Crystal & Space group & Theory & Bulk modulus B [GPa] \\
\hline
Si$_{4}$Ni$_{8}$IrPt$_{3}$ & #123 & ML-r2SCAN & 243 \\
La$_{4}$Sb$_{2}$O & #139 & ML-r2SCAN & 67 \\
Ca$_{2}$MgAl$_{8}$HgC$_{8}$ & #65 & ML-r²SCAN+D4 & 132 \\
Sm$_{3}$BCN$_{4}$ & #44 & ML-r2SCAN & 167 \\
ZrTa$_{2}$SnC$_{2}$ & #160 & ML-r2SCAN & 195 \\
BaCaFe$_{2}$O$_{5}$ & #14 & ML-r²SCAN+U & 88 \\
BaSrOSe & #156 & ML-r2SCAN & 46.5 \\
BaCuIn2Ge & I4mm & ML-r2SCAN & 54 \\